Approximate values from a learned model

[ML-r²SCAN] Ba2BVO6 [Cmc21, no. 36]: electron polaron coupling constant α = 9.2
[ML-r²SCAN] Cd7Cr16SiO32 [P21/c, no. 14]: electron polaron coupling constant α = 1.95